Output of a DFT surrogate for possibly hypothetical materials (not calculations):

compound, symmetry, theory, hole effective mass [m_e]
KBaScBr₆, P-31c, ML-r2SCAN+rVV10, 6.6
VPdBr6, R-3m, ML-r2SCAN+rVV10, 2.85
KYTh2O6, P4/mnc, ML-r²SCAN, 1.93
C₁₆H₈Cl₂Na₂V₄O₂, P2₁/c, ML-r2SCAN+rVV10, 9.2
Ge12O3N14, Cm, ML-r2SCAN+rVV10, 2.96
C₆H₅AsN₂S₂, P-1, ML-r2SCAN+rVV10, 4.1
zirconium tungstate, P-3m1, ML-r2SCAN+rVV10, 3.9
AgH₂₁C₁₄N₆O₈, P-1, ML-r2SCAN+rVV10, 11.5